Estimated by a model fitted to DFT

crystal & symmetry & system & functional & migration barrier [eV] \\
\hline
zinc-blende ZnTe & F-43m & V_Te-mediated S_Te diffusion, neutral & surrogate DFT (r2SCAN) & 1.93 \\
4H-SiC & P6₃mc & interstitial Fe (Feᵢ) diffusion, +1 charge state & ML-DFT (r2SCAN) & 2.35 \\